Surrogate-model predictions

At the surrogate r2SCAN+rVV10 level, Pm-3m TiIr3(110) on Fd-3m LaPt2(110) shows an interface separation energy of 4.4 J/m².

According to surrogate r2SCAN+rVV10, P6/mmm TiB2(0001) on I4/mmm TiAl3(112) has an interface separation energy of 4.3 J/m².

According to surrogate r2SCAN+rVV10, cubic Na (110) on an InSe (0001) [P6̄m2] substrate (remark: this method failed a lab check: work of separation) has an interface separation energy of 0.6 J/m².

At the surrogate r2SCAN+rVV10 level, cubic LaRh₂ (110) on a monoclinic Pb₂O₃ (100) substrate (remark: this method failed a lab check: work of separation) shows an interface separation energy of 2.4 J/m².

At the surrogate r2SCAN+rVV10 level, cubic Sc₃InN (110) on a cubic BaF₂ (110) substrate (remark: this method failed a lab check: work of separation) shows an interface separation energy of 1.6 J/m².

According to surrogate r2SCAN+rVV10, I4/mmm SrGa4(101) on I4/mcm CoSn2(101) has an interface separation energy of 1.5 J/m².

According to surrogate r2SCAN+rVV10, trigonal Ho₂O₂Se (0001) on an orthorhombic Ta₃N₅ (110) substrate has an interface separation energy of 1.4 J/m².

At the surrogate r2SCAN+rVV10 level, cubic HoS (100) on a trigonal Ho₂O₂Se (011̄1) substrate (remark: this method failed a lab check: work of separation) shows an interface separation energy of 1.3 J/m².

At the surrogate r2SCAN+rVV10 level, the PdCoO₂ (011̄2)/Sc (0001) interface (remark: this method has passed no lab check, and failed one on pairs that react) shows a work of interfacial separation per unit area of 4.2 J/m².

At the surrogate r2SCAN+rVV10 level, cubic ZrN (100) on a hexagonal Zr (0001) substrate shows an interface separation energy of 2.9 J/m².

At the surrogate r2SCAN+rVV10 level, cubic YIr₂ (110) on a cubic CoGa (110) substrate shows an interface separation energy of 3.6 J/m².

According to surrogate r2SCAN+rVV10, cubic Au (111) on an orthorhombic Pd₇Se₄ (010) substrate has an interface separation energy of 2 J/m².

At the surrogate r2SCAN+rVV10 level, Fm-3m Ni(100) on P63/mmc ZrNi3(10-11) shows an interface separation energy of 4.3 J/m².

At the surrogate r2SCAN+rVV10 level, trigonal Ta₂N (0001) on a cubic Sc₃InN (110) substrate shows an interface separation energy of 3.2 J/m².

According to surrogate r2SCAN+rVV10, hexagonal Tb (0001) on a cubic NbN (100) substrate has an interface separation energy of 2.9 J/m².

At the surrogate r2SCAN+rVV10 level, P63/mmc Ti3Al(0001) on P6/mmm LaZn5(11-21) shows an interface separation energy of 3 J/m².